# Approximate values from a learned model for possibly hypothetical materials (not calculations)

Crystal	Symmetry	Case	Theory	Remark	(+/0) charge transition level above the VBM [eV]
perovskite lanthanum lutetium oxide	-	Zr_La	ML-HSE06 hybrid DFT	further charges may be stable	4.9
In2MoO6	P42/mnm	Nb on Mo's site	ML-DD-RSH-CAM	further charges may be stable	1.2